Estimated by a model fitted to DFT

With surrogate r2SCAN+rVV10, we obtain for hexagonal TiB$_{2}$ (0001) with a rhombohedral NiS (11$\bar{2}$0) overlayer a work of separation of 4.49 J m-2.
With surrogate r2SCAN+rVV10, we obtain for P-6m2 WC(10-10) on Pnma YAlO3(100) (remark: this method failed a lab check: work of separation) a work of separation of 1.32 J m-2.
With surrogate r2SCAN+rVV10, we obtain for α-Pt$_{2}$Si (112) with a cubic Ca (100) overlayer a work of separation of 2.95 J m-2.
With surrogate r2SCAN+rVV10, we obtain for tetragonal Ba$_{3}$TiS$_{5}$ (001) with a perovskite Ti$_{3}$AlC (100) overlayer (remark: this method failed a lab check: work of separation) a work of separation of 1.39 J m-2.
Calculations on Au (001)/HfN (001) (rock salt structure) with surrogate r2SCAN+rVV10 (remark: this method has passed no lab check, and failed one on pairs that react) yield a work of separation of 2.82 J m-2.
With surrogate r2SCAN+rVV10, we obtain for orthorhombic Ge$_{2}$ON$_{2}$ (110) with a cubic ZrO$_{2}$ (110) overlayer a work of separation of 2.22 J m-2.
Calculations on hexagonal LiPd (10$\bar{1}$0) with a cubic CoSi (111) overlayer with surrogate r2SCAN+rVV10 yield a work of separation of 3.25 J m-2.
With surrogate r2SCAN+rVV10, we obtain for hexagonal Sm (0001) with a tetragonal MnGa (001) overlayer a work of separation of 2.7 J m-2.
With surrogate r2SCAN+rVV10, we obtain for orthorhombic SrHfO$_{3}$ (010) with a tetragonal BiOI (001) overlayer a work of separation of 0.49 J m-2.
Calculations on Be (0001)/TaN-terminated TaN (0001) (ε-TaN structure) with surrogate r2SCAN+rVV10 (remark: this method has passed no lab check, and failed one on pairs that react) yield a work of separation of 1.88 J m-2.
With surrogate r2SCAN+rVV10, we obtain for Fd-3m LaNi2(100) on Pnnm PtGe2(010) a work of separation of 2.76 J m-2.
Calculations on rhombohedral CsICl$_{2}$ (11$\bar{2}$0) with a B20 PdGa (110) overlayer with surrogate r2SCAN+rVV10 (remark: this method failed a lab check: work of separation) yield a work of separation of 0.85 J m-2.
Calculations on fcc Al (100) with a kagome CoSn (0001) overlayer with surrogate r2SCAN+rVV10 yield a work of separation of 3.57 J m-2.
With surrogate r2SCAN+rVV10, we obtain for cubic LiZn (100) with a β-Mn-type Mo$_{3}$Al$_{2}$C (100) overlayer a work of separation of 3.1 J m-2.
With surrogate r2SCAN+rVV10, we obtain for monoclinic MgV$_{2}$O$_{6}$ (001) with a C15 YRh$_{2}$ (111) overlayer (remark: this method failed a lab check: work of separation) a work of separation of 3.06 J m-2.
With surrogate r2SCAN+rVV10, we obtain for Fd-3m ZnGa2O4(100) on Pnnm In4Se3(010) a work of separation of 0.89 J m-2.